Rough figures, taken from calculations and perturbed at random.

The approximate r2SCAN number for the transition level above valence band (+4/+3) of a complex of Mg on the Al site and N on the O site (Mg(Al)–N(O)) in sapphire (Al2O3) (remark: Mg_Al–N_O(+4) can rearrange into a lower defect; Mg_Al–N_O(+4) may not be converged) is about -0.88 eV.
The entry for a complex of Ta on the Hf site and Y on the Hf site (Ta(Hf)–Y(Hf)) in monoclinic HfO2 (P21/c) records the approximate PBE0 transition level above valence band (0/-1) as about 5.07 eV.
The table lists the approximate HSE06 + spin-orbit coupling segregation energy from the bulk for Si0.5Ge0.5 contacted by amorphous Ti0.50(Si,Ge)0.50 (wide sample 4) with the Si atom at site 1 of plane 4 (first neighbours: 2 Ge, 2 Si) replaced by P as -0.5 eV.
Note on a complex of Ti on the Al site and Y on the Al site (Ti(Al)–Y(Al)) in AlN: lowest energy found relative to the nearest pair (charge +1, 4.37 Å apart) with approximate r2SCAN is 0.17 eV.
Within the approximate r2SCAN approximation, the lowest energy found relative to the nearest pair (charge +2, 4.28 Å apart) for F on O's site next to Zr on In's site in bixbyite In2O3 (Ia-3) takes the value about -0.25 eV.
[approximate r2SCAN] The transition level above valence band (-1/-2) for a complex of La on the Hf site and Ti on the Hf site (La(Hf)–Ti(Hf)) in zircon-type HfSiO4 is about 3.50 eV.
We report the approximate HSE06 binding energy (positive if they attract) (Fermi level at the host's own trapped hole's level) for Ca on Hf's site next to interstitial Li in monoclinic HfO2 (P21/c) (remark: the host may rearrange around Ca_Hf–Li_i(+1); the host may rearrange around Ca_Hf(0)) as 0.15 eV.
The hole barrier that approximate r2SCAN with HSE06 band edges assigns to ZrRh3 in contact with 6H-SiC(0001) (remark: this method failed its lab check) is 1.55 eV.
The table lists the approximate r2SCAN+rVV10 with HSE06 band edges electron barrier from the lower sheet into the upper for a PdSe2/MoSe2 heterobilayer as 0.6 eV.
For the activation energy of diffusion for W-vacancy-assisted migration of W-site Pt in W, the approximate r2SCAN value is 4.14 eV.
The short answer is that the approximate r2SCAN (VASP, on a learned potential's structure, coarse mesh) segregation energy per defect for a Σ11(113) grain boundary in Rh with B for its tight atom is about -0.56 eV.
Applied to a complex of As at a substitutional site and B at a substitutional site (As(Ge)–B(Ge)) in Ge, approximate r2SCAN gives the lowest energy found relative to the nearest pair (charge 0, 5.68 Å apart) as 0.1 eV.
Based on approximate HSE06, the metastable transition level above valence band (+1/0) for a complex of B on the Ga site and Be at an interstitial site (B(Ga)–Be(i)) in GaN is estimated at about 3.0 eV.
Estimated migration barrier (within the (0 0 1) plane) for Si interstitial migration in bulk 2H-MoS2 (P63/mmc, neutral) (approximate HSE06): 0.5 eV.
The value we adopt for the approximate r2SCAN+rVV10 with HSE06 band edges conduction offset (film less substrate) of the orthorhombic Sr2In2O5(100)/monoclinic Al2O3(100) heterojunction is -3.35 eV.
For N on O's site next to Zn on Ga's site in β-Ga2O3 (C2/m) (remark: N_O–Zn_Ga(+1) is lower with its parts further apart; N_O–Zn_Ga(+1) has rearranged away from the named sites; the host may rearrange around N_O–Zn_Ga(+1)), approximate PBE0 gives the transition level above valence band (+2/+1) as 1.4 eV.
Within approximate r2SCAN (VASP, relaxed, k points: 4, spin orbit: False), the shift of the electron barrier for substitutional In on Si site 1 (1 Ti and 4 Si neighbors) in layer 1 of the a-Ti0.50Si0.50/Si interface (sample 10) comes to about 0.14 eV.
Checked the approximate HSE06 valence band offset (Si less Si0.75Ge0.25) for the interface of Si on Si0.75Ge0.25(001) (remark: the alloy is an ordered stand-in) and got about -0.18 eV.
